Properties predicted by machine learning for possibly hypothetical materials (not first-principles results):

Task: estimate the ML-r²SCAN result for Ti4FeCo5 in P4/mmm.
Answer: plasma energy ħω_p 3.78 eV

Task: estimate the ML-r2SCAN+rVV10 result for Pb3 Se2 in R3̄m.
Answer: plasma energy ħω_p 2.13 eV